Machine-learning estimates for possibly hypothetical materials (not first-principles results):

ML-r²SCAN predicts that Li2CaTa2O7 [Cmcm] has an energy of formation of -3.0 eV per atom.

ML-r²SCAN gives the (20-3) surface plane of Co3Pa(BO3)4 [C2, #5] an adsorption energy of H by r2SCAN of -1.1 eV.

ML-r²SCAN predicts that lanthanum hafnate [Fd-3m, #227] has an energy of formation of -3.9 eV per atom.

ML-r²SCAN gives Al3In2Pt9Rh [P-3m1] an estimated band gap of 0.0 eV.

ML-r2SCAN+rVV10 with HSE06 band edges predicts that the titanium diselenide/1L-SnO junction (remark: this method failed a lab check) has an electron barrier of 3.0 eV.

ML-r2SCAN+rVV10 gives Cs3GaSe3 [P21/c, #14] (300 K) an isotopically pure lattice thermal conductivity of 0.29 W/(m K).

ML-r²SCAN predicts that Sb3Mn/a-HfO2 (remark: a learned potential made the glass; this method failed a lab check) has an effective work function of 4.6 eV.

ML-r²SCAN gives (WO3)0.49(ZnO)0.29(SnO2)0.22 glass (remark: a learned potential made the glass) a static dielectric constant of 12.

ML-r2SCAN+rVV10 with HSE06 band edges predicts that indium(110) on a lutetium pyrosilicate (110) substrate (remark: this method failed a lab check) has an electron barrier of 2.2 eV.

ML-HSE06 predicts that Sb51Se49 glass (remark: a learned potential made the glass) has an estimated gap without tail states of 1.6 eV.

ML-r2SCAN with HSE06 band edges gives a Sc atom occupying a F lattice site in BaCaF4 [Pnma, #62] (remark: further charges may be stable) a transition level above valence band (0/-1) of 7.3 eV.

ML-r2SCAN+rVV10 gives (HfO2)0.728(SiO2)0.246(P2O5)0.026 glass (remark: a learned potential made the glass) a Young's modulus of 116 GPa.

ML-r²SCAN predicts that Co3Ir3Pt7Au7 [P4/nmm, #129] has a resistivity at 300 K of 16 μΩ cm.

ML-r²SCAN gives CuSc2Se3 [P-3m1, #164] a bulk modulus of 77 GPa.

ML-r2SCAN+rVV10 gives the cobalt(0001)/lithium gallate (100) interface (remark: this method failed a lab check) a work of separation of 2.0 J/m².

ML-r²SCAN predicts that (Sc2O3)0.339(La2O3)0.236(SiO2)0.315(SrO)0.11 glass (remark: a learned potential made the glass) has a formation energy of -3.5 eV/atom.

ML-r²SCAN predicts that the (112) surface of SrGaW [P4/nmm] has a work function of 3.0 eV.

ML-r²SCAN predicts that amorphous W50Nb50 oxynitride with 71% N (remark: a learned potential made the glass) has a static dielectric constant of 24.

ML-r2SCAN+U predicts that the (10-1) surface plane of NiTi11O24 [C2/m, #12] (from the bulk band edges) has an ionization potential of 7.3 eV.

ML-r2SCAN+rVV10 with HSE06 band edges gives PdCu3(100) on a cubic cadmium sulfide (110) substrate (remark: this method failed a lab check) an electron barrier of 0.2 eV.

ML-r2SCAN+rVV10 gives the (221) surface of BaSr2InO [P4/mmm] a surface energy of 0.7 J/m².

ML-r²SCAN predicts that TaPaI6 [R3, #146] has a bulk modulus of 9 GPa.

ML-r2SCAN+rVV10 gives the ruthenium(10-10)/1L-SnS junction a unrelaxed work of separation of 3.2 J/m².

an ML model of a dielectric-dependent hybrid + spin-orbit coupling predicts that the β-Al0.25In0.25Ga1.5O3/β-(Al0.75Ga0.25)2O3 heterojunction, pseudomorphic on β-Ga2O3(010) (remark: this method failed a lab check) has a hole barrier from the first layer into the second of 0.1 eV.